CrHg3Se6 (R-3) | ML-r2SCAN meta-GGA | transverse elastic wave velocity vt 1.25 km/s